Estimated by a model fitted to DFT

We ran ML-estimated r2SCAN+rVV10 on a trigonal Ta2N(0001)/trigonal PtS2(0001) junction (remark: this method failed a lab check: work of separation) and found that its interfacial work of separation is 3.04 J m-2.

We ran ML-estimated r2SCAN+rVV10 on a tetragonal WSi2(101)/cubic Yb(111) junction and found that its interfacial work of separation is 2.7 J m-2.

We ran ML-estimated r2SCAN+rVV10 on I41/amd Mo2N(100) on Fm-3m Yb(110) and found that its interfacial work of separation is 2.04 J m-2.

We ran ML-estimated r2SCAN+rVV10 on Fd-3m PrMg2(100) on I41/amd YSi2(001) and found that its interfacial work of separation is 2.41 J m-2.

We ran ML-estimated r2SCAN+rVV10 on a cubic Co(111)/orthorhombic Fe3C(010) junction and found that its interfacial work of separation is 5.21 J m-2.

When P21/m TiS3(001) on Pnma LaYO3(100) is calculated with ML-estimated r2SCAN+rVV10, the interfacial work of separation is 0.59 J m-2.

When a hexagonal Ti(0001)/orthorhombic Rb2S3(110) junction is calculated with ML-estimated r2SCAN+rVV10 (remark: this method failed a lab check: work of separation), the interfacial work of separation is 2.5 J m-2.

When a cubic Li2S(111)/cubic GaAs(111)A junction is calculated with ML-estimated r2SCAN+rVV10, the interfacial work of separation is 0.76 J m-2.

When a tetragonal Fe2B(101)/cubic Mo3Si(110) junction is calculated with ML-estimated r2SCAN+rVV10, the interfacial work of separation is 4.88 J m-2.

When Fd-3m YPt2(111) on C2/c Nb2O5(100) is calculated with ML-estimated r2SCAN+rVV10 (remark: this method failed a lab check: work of separation), the interfacial work of separation is 2.19 J m-2.

When P-3m1 TiTe2(0001) on Pm-3m Ti3AlC(111) is calculated with ML-estimated r2SCAN+rVV10, the interfacial work of separation is 1.76 J m-2.

We ran ML-estimated r2SCAN+rVV10 on a tetragonal Sn(101)/orthorhombic NbB(010) junction and found that its interfacial work of separation is 3.35 J m-2.

When an orthorhombic PtGe2(010)/cubic Ir(100) junction is calculated with ML-estimated r2SCAN+rVV10, the interfacial work of separation is 3.81 J m-2.

We ran ML-estimated r2SCAN+rVV10 on a cubic TiIr3(100)/monoclinic ZrSe3(101) junction (remark: this method failed a lab check: work of separation) and found that its interfacial work of separation is 2.89 J m-2.

When a cubic ScSe(100)/tetragonal NbPd3(001) junction is calculated with ML-estimated r2SCAN+rVV10, the interfacial work of separation is 2.61 J m-2.

We ran ML-estimated r2SCAN+rVV10 on Ce(001) on MgB2(10−11) (remark: this method has passed no lab check, and failed one on pairs that react) and found that its interfacial work of separation is 2.71 J m-2.

We ran ML-estimated r2SCAN+rVV10 on a cubic HfB12(111)/trigonal PbSb2O6(11-20) junction (remark: this method failed a lab check: work of separation) and found that its interfacial work of separation is 3.44 J m-2.

We ran ML-estimated r2SCAN+rVV10 on a tetragonal Hf2Si(101)/tetragonal Y2BiO2(103) junction and found that its interfacial work of separation is 1.98 J m-2.

When a cubic TbAs(100)/cubic ThTe(110) junction is calculated with ML-estimated r2SCAN+rVV10, the interfacial work of separation is 1.38 J m-2.

We ran ML-estimated r2SCAN+rVV10 on a cubic MgPd(111)/monoclinic PaOBr3(10-1) junction (remark: this method failed a lab check: work of separation) and found that its interfacial work of separation is 0.53 J m-2.

We ran ML-estimated r2SCAN+rVV10 on a rhombohedral Bi4Se3(0001)/orthorhombic Pt3Ge2(001) junction and found that its interfacial work of separation is 0.86 J m-2.

We ran ML-estimated r2SCAN+rVV10 on Fm-3m TbTe(100) on I41md TaAs(001) and found that its interfacial work of separation is 1.84 J m-2.

We ran ML-estimated r2SCAN+rVV10 on a cubic RuAl(110)/orthorhombic PbCl2(100) junction (remark: this method failed a lab check: work of separation) and found that its interfacial work of separation is 0.88 J m-2.

When a cubic Pd3Sn(111)/cubic YNi2(111) junction is calculated with ML-estimated r2SCAN+rVV10, the interfacial work of separation is 3.22 J m-2.

We ran ML-estimated r2SCAN+rVV10 on a cubic YbIn(100)/cubic Cu(110) junction and found that its interfacial work of separation is 3.16 J m-2.

When a rhombohedral NaTmS2(10-14)/orthorhombic Sc2Te3(001) junction is calculated with ML-estimated r2SCAN+rVV10, the interfacial work of separation is 0.56 J m-2.

We ran ML-estimated r2SCAN+rVV10 on an orthorhombic NiGe(001)/cubic Ca(111) junction and found that its interfacial work of separation is 2.36 J m-2.

We ran ML-estimated r2SCAN+rVV10 on a cubic ScPt3(100)/cubic Li2O(111) junction (remark: this method failed a lab check: work of separation) and found that its interfacial work of separation is 0.99 J m-2.

When a tetragonal FePd(001)/orthorhombic BaTiO3(100) junction is calculated with ML-estimated r2SCAN+rVV10 (remark: this method failed a lab check: work of separation), the interfacial work of separation is 2.68 J m-2.

When Fm-3m Na2S(111) on P4/nmm SmSF(001) is calculated with ML-estimated r2SCAN+rVV10, the interfacial work of separation is 0.39 J m-2.

When a cubic ScSb(100)/rhombohedral B13C2(0001) junction is calculated with ML-estimated r2SCAN+rVV10, the interfacial work of separation is 1.91 J m-2.

We ran ML-estimated r2SCAN+rVV10 on an orthorhombic Cr3C(010)/trigonal TiSe2(0001) junction and found that its interfacial work of separation is 2.41 J m-2.